Machine-learning estimates, not calculations

Formula & Theory & Remark & Work of separation [J/m²] \\
\hline
InTe(100)/SrAgP(10-14) stack & surrogate r²SCAN+rVV10 & this method failed a lab check: work of separation & 0.95 \\
CoAl(110) on Y2SiO5(001) & surrogate r²SCAN+rVV10 & this method failed a lab check: a work of adhesion's change between two substrates & 1.13 \\
Al(100)/ZnSiAs2(100) stack & surrogate r²SCAN+rVV10 & this method failed a lab check: work of separation & 1.02 \\
Ir(111)/V3Si(100) stack & surrogate r²SCAN+rVV10 & - & 5.84 \\
Ni(111) on Bi2O3(010) & surrogate r²SCAN+rVV10 & this method failed a lab check: a work of adhesion's change between two substrates & 1.26 \\
P-3m1 PtTe2(0001) on Pm-3m Ti3InN(100) & surrogate r²SCAN+rVV10 & - & 1.75 \\
HoRh(110)/BiInO3(100) stack & surrogate r²SCAN+rVV10 & this method failed a lab check: work of separation & 2.82 \\
P-3m1 Co2AlSi2(01-11) on I4/mmm TiAl3(112) & surrogate r²SCAN+rVV10 & - & 2.86 \\
Pnma NiSi(001) on P-3m1 CaCd2Sb2(0001) & surrogate r²SCAN+rVV10 & this method failed a lab check: work of separation & 1.31 \\
TiO(20-1)/AuI(001) stack & surrogate r²SCAN+rVV10 & this method failed a lab check: work of separation & 1.18 \\
CuPd(110) on IrSi(011) & surrogate r²SCAN+rVV10 & this method has passed no lab check, and failed one on pairs that react & 3.27 \\
Na(110) on OsO2(110) & surrogate r²SCAN+rVV10 & this method has passed no lab check, and failed one on pairs that react & 1.64 \\
P63/mmc Ta2AlC(0001) on I4/mmm Bi2O2Te(112) & surrogate r²SCAN+rVV10 & this method failed a lab check: work of separation & 2.08 \\
I4/mcm Ta2Ni(110) on Pm-3m SmRh(111) & surrogate r²SCAN+rVV10 & - & 4.48 \\
In(101)/Sc2S3(001) stack & surrogate r²SCAN+rVV10 & this method failed a lab check: work of separation & 0.63 \\
Nb3Pt(111)/Rb2PtS2(011) stack & surrogate r²SCAN+rVV10 & this method failed a lab check: work of separation & 1.37 \\
I4/mmm WSi2(110) on Fm-3m ScSe(100) & surrogate r²SCAN+rVV10 & - & 1.94 \\
Ag2F(10-10)/HfSe3(001) stack & surrogate r²SCAN+rVV10 & this method failed a lab check: work of separation & 0.72 \\
Fm-3m Cu(111) on P4/nmm CaHBr(001) & surrogate r²SCAN+rVV10 & this method failed a lab check: work of separation & 0.31 \\
Cu2SnTe3(101)/Gd2BiO2(001) stack & surrogate r²SCAN+rVV10 & - & 1.6 \\
Cu3Au(100)/Sb2TeSe2(0001) stack & surrogate r²SCAN+rVV10 & this method failed a lab check: work of separation & 1.15 \\
SrTe(100)/ferroelectric orthorhombic ZrO2(100) stack & surrogate r²SCAN+rVV10 & - & 0.63 \\
Ce(111) on LaInO3(010) & surrogate r²SCAN+rVV10 & this method failed a lab check: a work of adhesion's change between two substrates & 3.84 \\
Pm-3m NbIr3(100) on Fd-3m CoCr2O4(100) & surrogate r²SCAN+rVV10 & this method failed a lab check: work of separation & 3.16 \\
FePt(100)/Ag3Sn(100) stack & surrogate r²SCAN+rVV10 & - & 2.67 \\
Fm-3m Pt(111) on P42/mnm GeO2(110) & surrogate r²SCAN+rVV10 & this method failed a lab check: work of separation & 1.04 \\
MnIr(110)/cubic ZrO2(111) stack & surrogate r²SCAN+rVV10 & this method failed a lab check: work of separation & 1.53 \\
TaTe2(20-1)/NbTe2(20-1) stack & surrogate r²SCAN+rVV10 & - & 0.43 \\
Si2CN4(100)/PbF2(110) stack & surrogate r²SCAN+rVV10 & - & 0.99 \\
hexagonal C(0001)/TiW(110) [bcc (110)] stack & surrogate r²SCAN+rVV10 & - & 1.45 \\
ScSi(001)/HfRu(110) stack & surrogate r²SCAN+rVV10 & - & 3.07 \\
NbGa3(112)/Nb2GaC(0001) stack & surrogate r²SCAN+rVV10 & - & 4.23 \\